Approximate values from a learned model for real and hypothetical materials (not simulated directly).

Calculations on the Ca2Al2O5 (010) (Ima2)/InGaAs2 (100) (P-4m2) [zincblende (110)] interface with ML-r2SCAN+rVV10 (remark: this method failed a lab check) yield a separation work of 1.3 J/m2.
With ML-r2SCAN+rVV10, we obtain for the Ta (110) (Im-3m)/NaBr (110) (Fm-3m) interface (remark: this method failed a lab check) a separation work of 0.7 J/m2.
With ML-r2SCAN+rVV10, we obtain for the Bi2In4S9 (101) (P21/m)/CuAlO2 (01-12) (R-3m) interface (remark: this method failed a lab check) a separation work of 0.5 J/m2.
Calculations on the La2O3 (0001) (P-3m1)/BaF2 (110) (Fm-3m) interface with ML-r2SCAN+rVV10 (remark: this method failed a lab check) yield a separation work of 0.7 J/m2.
With ML-r2SCAN+rVV10, we obtain for the AlInN2 (110) (Pmc21) [wurtzite (10-10)]/CaHCl (001) (P4/nmm) interface (remark: this method failed a lab check) a separation work of 0.4 J/m2.
Calculations on the ZnAl2O4 (111) (Fd-3m)/BiGaO3 (001) (Pcca) interface with ML-r2SCAN+rVV10 (remark: this method failed a lab check) yield a separation work of 2.1 J/m2.
Calculations on Pnma Cr3C2(001) on Pnma LaAsTe(100) with ML-r2SCAN+rVV10 (remark: this method failed a lab check) yield a separation work of 1.6 J/m2.
With ML-r2SCAN+rVV10, we obtain for the ScS (100) (Fm-3m)/LaMg3 (111) (Fm-3m) interface (remark: this method failed a lab check) a separation work of 1.1 J/m2.